{"formula": "Fe₂Pd₆Ag", "sg": "C2/m", "xc": "ML-r2SCAN meta-GGA", "electrical resistivity at 300 K [μΩ·cm]": 6.8}
{"formula": "amorphous Si₀.₄₁Ta₀.₃₈La₀.₂₁O₂.₀₈₅", "xc": "ML-r2SCAN meta-GGA", "remark": "a learned potential made the glass", "estimated electronic gap counting tail states [eV]": 4.01}